# Predictions of a model fitted to DFT for possibly hypothetical materials (not first-principles results)

ML-r²SCAN run on Ba₆Sr₄Ti₅Sn₂Pd₃O₃₀ [P1̄, #2] finished: mean electron mass = 0.7 electron masses
ML-r²SCAN+rVV10 run on Hg₃S₂Cl₂ [I2₁3, #199] finished: mean electron mass = 0.4 electron masses
ML-r²SCAN+rVV10 run on Mg₃Si₂O₅(OH)₄ [P31m, #157] finished: mean electron mass = 0.5 electron masses
ML-r²SCAN+U+rVV10 run on RuGeO₃ [I4/m, #87] finished: mean electron mass = 1.1 electron masses
ML-r²SCAN+rVV10 run on CsInI₃ [P1̄, #2] finished: mean electron mass = 1.0 electron masses
ML-r²SCAN+U run on Sr₂Co₃IrO₉ [P1, #1] finished: mean electron mass = 8 electron masses
ML-r²SCAN+rVV10 run on Rb₂InPuI₆ [R3, #146] finished: mean electron mass = 23 electron masses
ML-r²SCAN run on PdV₃O₉ [P1̄, #2] finished: mean electron mass = 2.3 electron masses
ML-r²SCAN run on Ca2BCeO2As2 [P4mm] finished: mean electron mass = 0.9 electron masses
ML-r²SCAN+rVV10 run on SrTeSe₃ [P2₁/m, #11] finished: mean electron mass = 0.3 electron masses
ML-r²SCAN run on MoN₁₀ [Im3̄, #204] finished: mean electron mass = 2.3 electron masses
ML-r²SCAN run on Nb₇SbSi₈O₃₂ [I4̄2m, #121] finished: mean electron mass = 8 electron masses